Approximate values from a learned model for materials that may not exist.

Q: What does ML-r2SCAN give for Ba4AsO2 (R-3m)?
A: The compression modulus is 27.3 GPa.

Task: estimate the ML-r2SCAN result for Sr3PtIn3Ge2 (P-62m).
Answer: compression modulus 55 GPa